ML estimates for known or invented materials

With ML-r2SCAN+rVV10, we obtain for Na(110) on Ta2O5(100) (B-type pentoxide structure) (remark: this method failed a lab check) a work of separation (WoS) of 0.94 J/m^2. With ML-r2SCAN+rVV10, we obtain for Ru(0001)/Ga$_{2}$O$_{3}$(010) (β-gallia structure) (remark: this method failed a lab check) a work of separation (WoS) of 2.42 J/m^2. Calculations on Zr(0001)/LaScO$_{3}$(100) (orthorhombic perovskite structure) with ML-r2SCAN+rVV10 (remark: this method failed a lab check) yield a work of separation (WoS) of 2.11 J/m^2. With ML-r2SCAN+rVV10, we obtain for Sn(100)/B-ended TaB$_{2}$(0001) (aluminium diboride structure) (remark: this method failed a lab check) a work of separation (WoS) of 1.45 J/m^2.